Surrogate-model predictions

## SiC in F-43m, #216, diffusion of C-site Hf via C vacancies, 3C, singly positive
ML-predicted r2SCAN results
migration barrier: 5.5 eV